Machine-learning estimates, not calculations

low quartz (silica), tin on the silicon site adjacent to tin on the silicon site (Sn_Si–Sn_Si); ML-HSE06 (remark: shallow levels aren't counted); (+1/0) thermodynamic transition level above the valence band edge 0.06 eV
cubic yttrium oxide (Ia-3), interstitial chlorine adjacent to an yttrium vacancy (Cl_i–V_Y); estimated HSE06 (remark: shallow levels aren't counted); (0/-1) thermodynamic transition level above the valence band edge 1.57 eV
IGZO (No. 10), B substitutional on Zn complexed with a S substitutional on O, an ordered alloy; ML-HSE06 (remark: shallow levels aren't counted); (+3/+1) thermodynamic transition level above the valence band edge 0.9 eV
2H-molybdenum disulfide (P6_3/mmc), phosphorus on the sulfur site adjacent to silver on the molybdenum site (P_S–Ag_Mo); ML-predicted HSE06 (remark: shallow levels aren't counted); (0/-1) thermodynamic transition level above the valence band edge 0.26 eV
cubic indium oxide, nitrogen on the oxygen site adjacent to boron on the indium site (N_O–B_In); ML-HSE06 (remark: shallow levels aren't counted); (+1/0) thermodynamic transition level above the valence band edge 2.15 eV
alpha-Al2O3 (R-3c), As on O's site next to Ca on Al's site; ML-predicted HSE06 (remark: shallow levels aren't counted); (-1/-2) thermodynamic transition level above the valence band edge 4.35 eV
rutile tin dioxide, interstitial hydrogen adjacent to nitrogen on the oxygen site (H_i–N_O); surrogate HSE06 (remark: shallow levels aren't counted); (+5/+1) thermodynamic transition level above the valence band edge 0.45 eV
MgO (magnesium oxide), carbon on the oxygen site adjacent to aluminum on the magnesium site (C_O–Al_Mg); surrogate HSE06 (remark: shallow levels aren't counted); (+3/+1) thermodynamic transition level above the valence band edge 1.85 eV
AlN (aluminum nitride), interstitial lithium adjacent to arsenic on the nitrogen site (Li_i–As_N); ML-predicted HSE06 (remark: shallow levels aren't counted); (+2/+1) thermodynamic transition level above the valence band edge 0.76 eV
β-gallium oxide (C2/m), zirconium on the gallium site adjacent to tantalum on the gallium site (Zr_Ga–Ta_Ga); ML-estimated HSE06 (remark: shallow levels aren't counted); (+3/+2) thermodynamic transition level above the valence band edge 2.97 eV
2H-WSe2 (P63/mmc), Mg on W's site next to Ni on W's site; estimated HSE06 (remark: shallow levels aren't counted); (0/-1) thermodynamic transition level above the valence band edge 0.53 eV
A-type lanthanum oxide, molybdenum on the lanthanum site adjacent to carbon on the lanthanum site (Mo_La–C_La); ML-predicted HSE06 (remark: shallow levels aren't counted); (-4/-6) thermodynamic transition level above the valence band edge 4.78 eV
ZnSe (zinc selenide), lithium on the zinc site adjacent to hafnium on the zinc site (Li_Zn–Hf_Zn); ML-HSE06 (remark: shallow levels aren't counted); (+1/0) thermodynamic transition level above the valence band edge 2.32 eV
anatase (titanium dioxide), scandium on the titanium site adjacent to barium on the titanium site (Sc_Ti–Ba_Ti); ML-HSE06 (remark: shallow levels aren't counted); (+1/0) thermodynamic transition level above the valence band edge 0.91 eV
monoclinic zirconia (P2_1/c), sodium on the zirconium site adjacent to germanium on the zirconium site (Na_Zr–Ge_Zr); surrogate HSE06 (remark: shallow levels aren't counted); (-1/-3) thermodynamic transition level above the valence band edge 1.84 eV
polar orthorhombic hafnium oxide (Pca2_1), interstitial manganese adjacent to strontium on the hafnium site (Mn_i–Sr_Hf); surrogate HSE06 (remark: shallow levels aren't counted); (-3/-4) thermodynamic transition level above the valence band edge 5.87 eV
4H-silicon carbide, palladium on the carbon site adjacent to copper on the silicon site (Pd_C–Cu_Si); ML-HSE06 (remark: shallow levels aren't counted); (-1/-2) thermodynamic transition level above the valence band edge 2.44 eV
GaAs (gallium arsenide), interstitial fluorine adjacent to gallium on the arsenic site (F_i–Ga_As); ML-predicted HSE06 (remark: shallow levels aren't counted); (0/-1) thermodynamic transition level above the valence band edge 0.39 eV
HfZrO4 (Pc), Mg on Hf's site next to a vacancy of Hf, an ordered alloy; ML-estimated HSE06 (remark: shallow levels aren't counted); (-2/-3) thermodynamic transition level above the valence band edge 2.03 eV
Ge (germanium), interstitial copper adjacent to substitutional arsenic (Cu_i–As_Ge); ML-HSE06 (remark: shallow levels aren't counted); (+2/0) thermodynamic transition level above the valence band edge 0.55 eV
beta-silicon nitride, zirconium on the silicon site adjacent to phosphorus on the silicon site (Zr_Si–P_Si); surrogate HSE06 (remark: shallow levels aren't counted); (+1/-1) thermodynamic transition level above the valence band edge 3.65 eV
GaN (gallium nitride), gallium vacancy adjacent to magnesium on the gallium site (V_Ga–Mg_Ga); estimated HSE06 (remark: shallow levels aren't counted); (+1/0) thermodynamic transition level above the valence band edge 0.59 eV
cubic C (carbon) (Fd-3m), interstitial sodium adjacent to the carbon self-interstitial (Na_i–C_i); ML-estimated HSE06 (remark: shallow levels aren't counted); (+1/0) thermodynamic transition level above the valence band edge 2.4 eV
wurtzite beryllium oxide (P6_3mc), interstitial iron adjacent to copper on the beryllium site (Fe_i–Cu_Be); ML-HSE06 (remark: shallow levels aren't counted); (+3/+2) thermodynamic transition level above the valence band edge 1.01 eV